These calculated values have been blurred a little, so none is exact

{"compound": "magnesium oxide", "space_group": "#225", "system": "(N_O + V_Mg) complex", "method": "approximate HSE", "remark": "N_O–v_Mg(+3) can rearrange into a lower defect; N_O–v_Mg can rearrange into a lower defect", "(3+/+) CTL below the CBM [eV]": 5.18}
{"compound": "α-quartz SiO2", "space_group": "P3221", "system": "N on O's site next to Zr on Si's site", "method": "approximate HSE", "(0/-) CTL below the CBM [eV]": 4.27}
{"compound": "monoclinic zirconium dioxide", "space_group": "#14", "system": "(C_O + Ga_Zr) complex", "method": "approximate HSE", "(2+/+) CTL below the CBM [eV]": 2}
{"compound": "rutile germania", "system": "(N_O + N_O) complex", "method": "approximate HSE", "(0/-) CTL below the CBM [eV]": 1.35}
{"compound": "wurtzite zinc oxide", "space_group": "#186", "system": "(N_O + S_O) complex", "method": "approximate HSE", "remark": "N_O–S_O can rearrange into a lower defect", "(2+/+) CTL below the CBM [eV]": 1.85}
{"compound": "diamond (carbon)", "system": "(O_C + S_C) complex", "method": "approximate HSE", "remark": "O_C–S_C(0) has rearranged away from the named sites", "(+/0) CTL below the CBM [eV]": 2.71}
{"compound": "bixbyite indium(III) oxide", "space_group": "#206", "system": "(Zn_In + Zn_In) complex", "method": "approximate HSE", "(0/2-) CTL below the CBM [eV]": 0.94}
{"compound": "alpha-gallium nitride", "system": "(As_N + C_N) complex", "method": "approximate HSE", "(3+/2+) CTL below the CBM [eV]": 3.01}
{"compound": "zinc-blende ZnS", "space_group": "#216", "system": "(Cl_S + H_i) complex", "method": "approximate HSE", "remark": "Cl_S–H_i(+2) is lower with its parts further apart", "(2+/0) CTL below the CBM [eV]": 1.65}
{"compound": "4H-silicon carbide", "space_group": "#186", "system": "vanadium atom occupying a Si lattice site complexed with an interstitial F atom", "method": "approximate HSE", "(0/-) CTL below the CBM [eV]": 2.35}
{"compound": "HfZrO4", "space_group": "Pc", "system": "C on O's site next to Y on Hf's site, an ordered alloy", "method": "approximate HSE", "remark": "the host may rearrange around C_O–Y_Hf(+3)", "(3+/+) CTL below the CBM [eV]": 2.95}
{"compound": "m-hafnia", "system": "Mg_Hf", "method": "approximate HSE", "(0/2-) CTL below the CBM [eV]": 4.76}
{"compound": "rutile tin dioxide", "space_group": "#136", "system": "(Al_Sn + N_O) complex", "method": "approximate HSE", "remark": "Al_Sn–N_O(+3) has rearranged away from the named sites", "(4+/3+) CTL below the CBM [eV]": 1.29}
{"compound": "cubic Sc2O3", "space_group": "Ia-3", "system": "Mg on Sc's site next to a vacancy of O", "method": "approximate HSE", "(0/-) CTL below the CBM [eV]": 1.46}
{"compound": "anatase titanium dioxide", "system": "(Al_Ti + Mg_Ti) complex", "method": "approximate HSE", "remark": "the host may rearrange around Al_Ti–Mg_Ti(0)", "(0/3-) CTL below the CBM [eV]": 2.35}